Q: What does ML-r²SCAN with HSE06 band edges give for K(Pa) in orthorhombic protactinium(V) fluoride (PaF5) (Cmcm) (in the growth regime where the defect forms most readily) (remark: further charges may be stable)?
A: The midgap formation energy is 3.79 eV.

Task: estimate the ML-r²SCAN with HSE06 band edges result for Va(Na) in tetragonal FNa5Nd4O16Si4 (I-4) (in the growth regime where the defect forms most readily) (remark: further charges may be stable).
Answer: midgap formation energy -0.16 eV

Q: What does ML-r²SCAN+rVV10 with HSE06 band edges give for H(i) in orthorhombic Ba2BiMgSb (Cmc2_1) (in the growth regime where the defect forms most readily) (remark: further charges may be stable)?
A: The midgap formation energy is 1.12 eV.

Task: estimate the ML-r²SCAN with HSE06 band edges result for In on Sn's site in Al4SnO7 (Pmn21) (in the growth that favours it most) (remark: further charges may be stable).
Answer: midgap formation energy 1.10 eV

Q: What does ML-r²SCAN+rVV10 with HSE06 band edges give for Va(Si) in monoclinic Ag2Se2SiTe2Zn (C2) (in the growth regime where the defect forms most readily) (remark: further charges may be stable)?
A: The midgap formation energy is 2.00 eV.

Q: What does ML-r²SCAN with HSE06 band edges give for O(N) in trigonal MgN2SrZn (P3m1) (in the growth regime where the defect forms most readily) (remark: further charges may be stable)?
A: The midgap formation energy is 0.73 eV.

Task: estimate the ML-r²SCAN with HSE06 band edges result for Na(Zn) in orthorhombic HHfNaO4Zn (Pmn2_1) (in the growth regime where the defect forms most readily) (remark: further charges may be stable).
Answer: midgap formation energy 0.26 eV

Task: estimate the ML-r²SCAN with HSE06 band edges result for Br(O) in tetragonal O8SiZr3 (I-42m) (in the growth regime where the defect forms most readily) (remark: further charges may be stable).
Answer: midgap formation energy 1.56 eV